ML estimates for materials that may not exist.

Task: estimate the ML-r2SCAN+rVV10 with HSE06 band edges result for the Ag(100)/single-layer MoSe2 junction (remark: this method failed a lab check).
Answer: n-type Schottky barrier 0.53 eV

Q: What does ML-r2SCAN give for MnCuCs2Cl6 (No. 139) (remark: without LO-TO splitting)?
A: The highest optical phonon frequency at Γ is 301 cm^-1.

Q: What does ML-r2SCAN give for FeIn2GaO6 (Imm2)?
A: The average electron effective mass is 0.37 m_0.

Q: What does ML-r2SCAN+rVV10 give for the Re(0001)/single-layer PtSe2 junction?
A: The work of adhesion W_adh for rigid separation is 1.74 J/m^2.

Task: estimate the ML-HSE06 result for N vacancy in Sc2AlGa4N7 (Cc) (remark: further charges may be stable).
Answer: ε(0/+) − Ev 2.96 eV

Task: estimate the ML-r2SCAN result for a-Mo59Ta21Si20 (remark: a learned potential made the glass).
Answer: dens. 10.48 g/cm³

Q: What does ML-r2SCAN give for Th3N4 (R-3m)?
A: The clamped-ion dielectric permittivity ε(∞) is 8.1.

Q: What does ML-DD-RSH-CAM give for Li on Zn's site in Zn3Te2Se (Cc) (remark: further charges may be stable)?
A: The ε(-/0) − Ev is 0.03 eV.

Q: What does ML-r2SCAN+rVV10 give for I-42d CdSnAs2(101) on Pm-3m LaAlO3(110) (remark: this method failed a lab check)?
A: The work of separation is 0.63 J/m^2.

Q: What does ML-r2SCAN give for La4AuZn2Al (R-3m)?
A: The shear modulus of elasticity is 21.8 GPa.

Task: estimate the ML-HSE06 result for amorphous As87Al9Ti4 oxynitride with 10% N (remark: a learned potential made the glass).
Answer: estimated gap with tail states 3.77 eV

Q: What does ML-RPBE give for the ordered Zn0.8Cd0.2O(101) surface (No. 12)?
A: The E_ads(N) from RPBE is 2.70 eV.

Q: What does ML-r2SCAN give for MnSn6S2 (No. 123)?
A: The bulk modulus B0 is 46.6 GPa.

Q: What does ML-r2SCAN+U give for the neutral V_O defect in GeRuO4 (No. 14) (O-rich regime)?
A: The defect formation energy is 3.87 eV.

Q: What does ML-r2SCAN give for Ba2GeSi (P21/m)?
A: The plasma frequency is 1.84 eV.

Q: What does ML-r2SCAN+U give for MgNiMnO9P2 (No. 62)?
A: The effective mass (holes) is 5.2 m_0.